Wherever a method is named below, the value is a machine-learned estimate of what it would give, not a calculation or measurement. Some random noise has been added.

The ML-predicted HSE06 result for the total binding energy (neutral cluster relative to all its separate neutral parts, positive if bound) of a vacancy with one Se and two Be on neighbouring lattice sites in Ge (Fd-3m) is about 3.6 eV.
Within ML-predicted HSE06, the cumulative binding energy for a vacancy with three Al on neighbouring lattice sites in Ge (remark: all defects neutral) comes to 1.18 eV.
Here the binding energy (cost of moving the two defects far apart, all species neutral) for a pair of adjacent defects in silicon comprising an interstitial B atom and Cl occupying one Si site is given by ML-predicted HSE06 as 3.8 eV.
In ML-predicted r2SCAN, the segregation energy (negative when the best interface site is more stable than a site inside the semiconductor) associated with an interface between amorphous Zr0.9Al0.1O1.95 and Si(001) containing substitutional C on the Si site (remark: an idealized interface; a learned potential made the glass) is about -1.4 eV.
For the binding energy (separated minus paired, all defects neutral) for substitutional Hf adjacent to O at an interstitial site in Si, the ML-predicted HSE06 value is 1.6 eV.
The short answer is that the ML-predicted HSE06 trap binding energy (last interstitial only, all species neutral, positive if trapped) for a vacancy whose nearest neighbours include four P in germanium with a single Cl interstitial attached is 2.3 eV.
If you need the association energy (energy released on pairing, with all species neutral) for substitutional Ba and the N_i defect in adjacent positions in the germanium lattice, ML-predicted HSE06 gives 2.13 eV.
Evaluating the work of separation (relaxed, with the impurity staying on whichever surface gives the lower energy) for Mo(110) bonded to rock salt-type KCl(001) with an amount of Si equivalent to 0.86 ML in between (remark: this method failed a lab check: a work of adhesion's change between two substrates) with ML-predicted r2SCAN+rVV10 gives 0.5 J/m2.
The ML-predicted HSE06 value of the defect-pair binding energy for a pair of adjacent defects in SiGe, ordered as zinc blende (the real alloy is random) comprising an interstitial Zr atom and Cd on the Si sublattice (remark: all defects neutral) is 2.1 eV.
The table lists the ML-predicted r2SCAN best-site segregation energy (interface minus semiconductor interior) for Sb occupying one Ge site at the plane of contact between GdSi (FeB type) and Ge(110) (remark: an idealized interface) as about -1.6 eV.
ML-predicted r2SCAN | F at an interstitial site at the interface of VSi2 on SiGe(001) (remark: an idealized interface) | best-site segregation energy | -1.6 eV
Next is Hf at a site normally held by N directly beside W substituting for Si in orthorhombic Si2N2O, where ML-predicted HSE06 puts the neutral-pair binding energy at 2.72 eV.
Density functional theory with ML-predicted r2SCAN puts the segregation energy (negative when the best interface site is more stable than a site inside the semiconductor) for interstitial Pt at the interface between PtGe and Si(001) (remark: an idealized interface) at about -1.0 eV.
In ML-predicted r2SCAN, the segregation energy (negative when the best interface site is more stable than a site inside the semiconductor) associated with an interstitial Mn atom placed at the amorphous ZrO1.71N0.19-on-SiGe3(001) interface (remark: an idealized interface; a learned potential made the glass) is -1.15 eV.
For a film of Ag(111) on HfSi(111) (FeB structure) with C impurities at 4.1e14 cm⁻² at the interface (remark: this method has passed no lab check, and failed one on pairs that react), the impurity-modified work of separation at the ML-predicted r2SCAN+rVV10 level of theory is about 1.9 J/m².
Next is the complex formed when an interstitial Zn atom joins the N3V cluster in Ge (Fd-3m), where ML-predicted HSE06 puts the sequential binding energy (energy with which the preformed neutral cluster holds one further neutral interstitial) at 3.1 eV.
For RuAl(110) on ZrO2(111) (baddeleyite structure) with Si at 0.62 monolayer coverage trapped beneath the film (remark: this method failed a lab check: a work of adhesion's change between two substrates), the relaxed separation energy per unit area expected from ML-predicted r2SCAN+rVV10 is about 1.5 J/m2.
